{"formula": "amorphous Al0.87B0.13O1.091N0.273", "xc": "ML-r²SCAN+rVV10", "remark": "a learned potential made the glass", "formation energy [eV per atom]": -2.72}